Formula & Symmetry & Method & Remark & Result \\
\hline
amorphous 64.9ZnO-19.1SiO2-6.4Al2O3-9.6SnO2 (mol%) & - & ML-DFT-r2SCAN & a learned potential made the glass & dielectric constant κ (static) 11 \\
SrTi0.25Hf0.75O3/BaSn0.25Hf0.75O3 interface on a (001) LaScO3 substrate & - & an ML model of a dielectric-dependent hybrid + spin-orbit coupling & this method failed a lab check & conduction band offset (BaHf0.75Sn0.25O3 relative to SrHf0.75Ti0.25O3) 1.2 eV \\
Mg6Cd6PbSn11Cu24 & C2 & ML-HSEsol & - & predicted Eg 0.0 eV \\
KLiMnS2 & I-4m2 & ML-DFT-HSE06 & - & predicted Eg 3.6 eV \\
LiGaTi2O6 & P-31m & ML-DFT-HSE06 & - & high-frequency dielectric constant 4.6 \\
amorphous Sn70Ni30 oxynitride with 45% N & - & ML-r2SCAN+rVV10 & a learned potential made the glass & Young's modulus of elasticity 110 GPa \\
ordered BaNa0.5Li0.5ScS3 & R-3m & ML-r2SCAN+rVV10 & - & electron effective mass 0.6 m_e \\
KNdP4O12(11-1) surface & P2_1 & ML-DFT-r2SCAN & - & E_surf 0.6 J m⁻² \\